Neural-network predictions.

When SrLa3AmCu8O16 in P4mm is calculated with ML-HSE06, the predicted energy gap is 0.07 eV. When Ag2GeTe2Se in Imm2 is calculated with ML-HSE06, the predicted energy gap is 0.07 eV. We ran ML-HSE06 on Tm2GaBO6 in P-1 (remark: 4f levels left out) and found that its predicted energy gap is 6.17 eV. We ran ML-HSE06 on InO in R-3m and found that its predicted energy gap is 1.29 eV. When Al4Sb3As in P-43m is calculated with ML-HSE06, the predicted energy gap is 1.43 eV. We ran ML-HSE06 on Ca3Ge3Bi4Pd3Rh3 in Cmcm and found that its predicted energy gap is 0.00 eV. When FrZnI3 in Cmc2_1 is calculated with ML-GW (G₀W₀@r2SCAN), the predicted energy gap is 5.13 eV. We ran ML-HSE06 on Ag16PbCd7Si8Se32 in P-4 and found that its predicted energy gap is 1.28 eV. When Y3Ho2Tl5P10S35 in R3 is calculated with ML-HSE06 (remark: 4f levels left out), the predicted energy gap is 3.38 eV. We ran ML-HSE06 on Rb2Li8Ca7B54F8 in P4mm and found that its predicted energy gap is 0.08 eV. When Rb2Rh(NbO3)5·H2O in P-1 is calculated with ML-HSE06, the predicted energy gap is 2.94 eV. We ran ML-HSE06 on Gd2Ta2SnMoO12 in P21/c and found that its predicted energy gap is 2.06 eV. We ran ML-HSE06 on SrGd4Ge3Si2O17 in P2_1/m and found that its predicted energy gap is 5.81 eV. When InGeSe3 in P-31m is calculated with ML-HSE06 with spin-orbit coupling, the predicted energy gap is 1.28 eV. We ran ML-DD-r2SCANH with spin-orbit coupling on Bi2HgS4 in P-3m1 and found that its predicted energy gap is 1.11 eV. When Na2CeCdO4 in P2/m is calculated with ML-DD-r2SCANH with spin-orbit coupling, the predicted energy gap is 4.61 eV. We ran ML-HSE06 on La3CuO5 in P-42m and found that its predicted energy gap is 3.13 eV. We ran ML-GW (G₀W₀@r2SCAN) on Ag5Zn2In5(SO4)12 in P2/m and found that its predicted energy gap is 5.23 eV. We ran ML-HSE06 on Pt3Bi2Sn2 in C2/m and found that its predicted energy gap is 0.00 eV. We ran ML-GW (G₀W₀@r2SCAN) on Be2Sn2AsP3 in C2 and found that its predicted energy gap is 1.67 eV. When TlScCr2O8 in C2/m is calculated with ML-HSE06, the predicted energy gap is 3.37 eV. When Rb2LiAsO4 in P1 is calculated with ML-HSE06, the predicted energy gap is 5.69 eV. We ran ML-HSE06 on CuNi2I3Br4 in P2/m and found that its predicted energy gap is 0.07 eV. We ran ML-HSE06 on CaBi2O(BO3)2 in Pnma and found that its predicted energy gap is 4.28 eV. We ran ML-HSE06 on Al3InAsP3 in R3m and found that its predicted energy gap is 2.08 eV. When Sr2Sn3O8 in C2/m is calculated with an ML model of an optimally tuned hybrid with spin-orbit coupling, the predicted energy gap is 5.08 eV. When InAlS2 in C2/m is calculated with ML-HSE06, the predicted energy gap is 1.08 eV. When LaGdO2Te in I4mm is calculated with ML-HSE06, the predicted energy gap is 2.48 eV. When Cs4Al2O5 in Pnna is calculated with ML-HSE06, the predicted energy gap is 4.65 eV. We ran ML-HSE06 on Cs3SiF7 in Cm and found that its predicted energy gap is 7.56 eV. We ran ML-HSE06 on Ta2VSe4 in C2/m and found that its predicted energy gap is 0.00 eV. We ran ML-DD-r2SCANH with spin-orbit coupling on Ba2Ge3O8 in P2_1/c and found that its predicted energy gap is 7.02 eV.